According to ML-r2SCAN with HSE06's shift, 83.3ZrO2·11.1Sc2O3·5.6SrO glass (remark: a learned potential made the glass; this method failed a lab check) has a predicted optical band gap (Tauc) of 5.2 eV.
According to ML-r2SCAN with HSE06's shift, amorphous Al25Si16Te59 (remark: a learned potential made the glass; this method failed a lab check) has a predicted optical band gap (Tauc) of 1.4 eV.
According to ML-r2SCAN with HSE06's shift, amorphous Mg42Hf39Fe19 oxynitride with 7% N (remark: a learned potential made the glass; this method failed a lab check) has a predicted optical band gap (Tauc) of 4.2 eV.
According to ML-r2SCAN with HSE06's shift, amorphous Al59Co41 oxynitride with 14% N (remark: a learned potential made the glass; this method failed a lab check) has a predicted optical band gap (Tauc) of 4.0 eV.
According to ML-r2SCAN with HSE06's shift, 92.3SiO2·5.1PbO·2.6Nb2O5 glass (remark: a learned potential made the glass; this method failed a lab check) has a predicted optical band gap (Tauc) of 5.2 eV.
At the ML-r2SCAN with HSE06's shift level, Zr11Ge20Te47S22 glass (remark: a learned potential made the glass; this method failed a lab check) shows a predicted optical band gap (Tauc) of 0.8 eV.
At the ML-r2SCAN with HSE06's shift level, Ge34Sb15Se51 glass (remark: a learned potential made the glass; this method failed a lab check) shows a predicted optical band gap (Tauc) of 0.9 eV.
According to ML-r2SCAN with HSE06's shift, Ge11As36Te30S23 glass (remark: a learned potential made the glass; this method failed a lab check) has a predicted optical band gap (Tauc) of 0.9 eV.
According to ML-r2SCAN with HSE06's shift, Ge20Te26Se54 glass (remark: a learned potential made the glass; this method failed a lab check) has a predicted optical band gap (Tauc) of 1.2 eV.
According to ML-r2SCAN with HSE06's shift, amorphous Al7Se46Te47 (remark: a learned potential made the glass; this method failed a lab check) has a predicted optical band gap (Tauc) of 0.7 eV.
At the ML-r2SCAN with HSE06's shift level, amorphous Sb8Se86S6 (remark: a learned potential made the glass; this method failed a lab check) shows a predicted optical band gap (Tauc) of 1.4 eV.
At the ML-r2SCAN with HSE06's shift level, Si0.59B0.41O1.419N0.25 glass (remark: a learned potential made the glass; this method failed a lab check) shows a predicted optical band gap (Tauc) of 6.0 eV.
At the ML-r2SCAN with HSE06's shift level, 72SiO2·22.2ZrO2·5.8Al2O3 glass (remark: a learned potential made the glass; this method failed a lab check) shows a predicted optical band gap (Tauc) of 5.9 eV.
According to ML-r2SCAN with HSE06's shift, Si0.6Ba0.29Al0.11O1.33N0.217 glass (remark: a learned potential made the glass; this method failed a lab check) has a predicted optical band gap (Tauc) of 5.4 eV.
At the ML-r2SCAN with HSE06's shift level, Si0.75Al0.19B0.06O0.75N0.75 glass (remark: a learned potential made the glass; this method failed a lab check) shows a predicted optical band gap (Tauc) of 5.2 eV.
According to ML-r2SCAN with HSE06's shift, 47.6SiO2·34.9ZnO·5.8B2O3·11.6MgO glass (remark: a learned potential made the glass; this method failed a lab check) has a predicted optical band gap (Tauc) of 4.6 eV.
According to ML-r2SCAN with HSE06's shift, Si37Sb16P47 glass (remark: a learned potential made the glass; this method failed a lab check) has a predicted optical band gap (Tauc) of 1.0 eV.
At the ML-r2SCAN with HSE06's shift level, 48SiO2·43SrO·9HfO2 glass (remark: a learned potential made the glass; this method failed a lab check) shows a predicted optical band gap (Tauc) of 6.0 eV.
According to ML-r2SCAN with HSE06's shift, Si0.52Ta0.28La0.2O0.574N0.977 glass (remark: a learned potential made the glass; this method failed a lab check) has a predicted optical band gap (Tauc) of 3.5 eV.
At the ML-r2SCAN with HSE06's shift level, Sb52Te33Se15 glass (remark: a learned potential made the glass; this method failed a lab check) shows a predicted optical band gap (Tauc) of 0.5 eV.
According to ML-r2SCAN with HSE06's shift, In36Ga28Se36 glass (remark: a learned potential made the glass; this method failed a lab check) has a predicted optical band gap (Tauc) of 0.6 eV.
At the ML-r2SCAN with HSE06's shift level, Sn42Si6As26Te26 glass (remark: a learned potential made the glass; this method failed a lab check) shows a predicted optical band gap (Tauc) of 0.3 eV.
At the ML-r2SCAN with HSE06's shift level, Bi0.82Ca0.1B0.08O1.303N0.098 glass (remark: a learned potential made the glass; this method failed a lab check) shows a predicted optical band gap (Tauc) of 2.9 eV.
According to ML-r2SCAN with HSE06's shift, Ge19As30Te39S12 glass (remark: a learned potential made the glass; this method failed a lab check) has a predicted optical band gap (Tauc) of 0.8 eV.
According to ML-r2SCAN with HSE06's shift, Ge19Si39Sb9Te33 glass (remark: a learned potential made the glass; this method failed a lab check) has a predicted optical band gap (Tauc) of 0.7 eV.
According to ML-r2SCAN with HSE06's shift, amorphous Ga73Ge10La9B8 oxide (remark: a learned potential made the glass; this method failed a lab check) has a predicted optical band gap (Tauc) of 4.0 eV.
According to ML-r2SCAN with HSE06's shift, amorphous Si65P20Ta15 oxide (remark: a learned potential made the glass; this method failed a lab check) has a predicted optical band gap (Tauc) of 5.4 eV.
At the ML-r2SCAN with HSE06's shift level, 78.8SiO2·12.1La2O3·9.1P2O5 glass (remark: a learned potential made the glass; this method failed a lab check) shows a predicted optical band gap (Tauc) of 6.7 eV.
According to ML-r2SCAN with HSE06's shift, amorphous La94Y6 oxide (remark: a learned potential made the glass; this method failed a lab check) has a predicted optical band gap (Tauc) of 4.9 eV.
According to ML-r2SCAN with HSE06's shift, 60.6TeO2·29Bi2O3·10.3SiO2 glass (remark: a learned potential made the glass; this method failed a lab check) has a predicted optical band gap (Tauc) of 3.6 eV.
According to ML-r2SCAN with HSE06's shift, amorphous In53Si36Zr11 oxide (remark: a learned potential made the glass; this method failed a lab check) has a predicted optical band gap (Tauc) of 3.6 eV.
At the ML-r2SCAN with HSE06's shift level, 51.1MgO·32.6SiO2·8.7B2O3·7.6SrO glass (remark: a learned potential made the glass; this method failed a lab check) shows a predicted optical band gap (Tauc) of 5.9 eV.